Surrogate-model predictions

formula & case & method & result \\
\hline
Hf0.5Zr0.5O2 in hafnia's polar orthorhombic form, with Hf and Zr in alternate (001) planes & Fe on Zr's site next to La on Zr's site & surrogate HSE06 & energy released by the reaction Fe_Zr(-4) + La_Zr(-1) → Fe_Zr–La_Zr(-5) -0.24 eV \\
wurtzite GaN & Si on Ga's site next to interstitial Cl & ML-HSE06 & charge-neutral pair binding energy 1.27 eV \\